Estimates, from a fitted model

Table. ML-estimated thermal conductivity [W m⁻¹ K⁻¹].
LaCo2Br7 0.90
As<sub>1.2</sub>P<sub>0.8</sub>Mo 13.7
NbGaCo<sub>2</sub>O<sub>6</sub> 2.98
BO 64
SnPbSe<sub>3</sub> 0.74
SrZr<sub>2</sub>In<sub>2</sub> 10.8
Li6FeB3O9 (P21/c) 4.17
Cd<sub>2</sub>Si 7.4